Estimated by a model fitted to DFT

[ML-predicted HSE06 hybrid DFT] monoclinic ZrO2 (P21/c), interstitial Cu next to interstitial F (remark: shallow levels aren't counted): charge-state transition level (0/2-) referenced to the VBM = 4.81 eV
[estimated HSE06 hybrid DFT] InGaZnO4 (P2/m, monoclinic), Re(Ga)-Nb(In) associate, an ordered alloy: complex binding energy for Nb(In)²⁺ + Re(Ga)⁴⁺ → (Nb(In)–Re(Ga))⁶⁺ (positive if bound) = -1.72 eV